Machine-learning estimates, not calculations

estimated HSE06 run on polar orthorhombic hafnium(IV) oxide (Pca21), F(O)–Nb(Hf) complex (remark: shallow levels aren't counted) finished: (3-/4-) thermodynamic transition level above the valence band edge = 5.74 eV